Estimates, from a fitted model

# ML-estimated band gap energy [eV]; ML-estimated thermal conductivity [W/(m K)]; ML-estimated bulk modulus B [GPa]
GaSm4SbO9 (#41) | 4.0, 1.25, 120
In2Na2SiSe6 (#9) | 2.6, 0.94, 23
Fe0.99Mn0.01P2O6 | 3.6, 3.52, 62
CdLiSbS4 | 2.4, 1.42, 30
Li3Bi0.92Sb0.08 | 0.66, 2.02, 28
Bi0.7Sb1.3Te3 | 0.16, 1.20, 38
Sn2Tl2Te5 | 0.48, 0.428, 21
LiInCl4O12 | 6.2, 1.39, 18
H3ErV2O8 | 3.3, 2.65, 76
Bi2Zn3NdS9 | 1.5, 0.70, 48
TeBrF | 2.2, 0.99, 18
Cd0.9Cu0.1O | 2.2, 4.26, 140
BeGeAs2 | 1.4, 37.1, 78
Rb0.4Na0.6BaP | 1.4, 0.87, 31
La1.5Nd0.5TeO6 | 4.2, 2.29, 120
Bi2GaClO4 | 2.7, 1.80, 73
Mg0.9Sn0.1O | 5.9, 6.2, 140
InSn3I3Br6 | 2.6, 0.406, 17
BaSc2Te4 | 1.0, 1.13, 42
BaO4Sr3 | 4.8, 2.74, 90
La2.9Nd0.1Si2ClO8 | 6.3, 2.45, 110
Pmmn MoBrO | 2.0, 7.8, 33
Cs0.06Rb1.94ZrBr2Cl4 | 3.8, 0.62, 14
RbLi2BeH5 | 4.8, 2.69, 22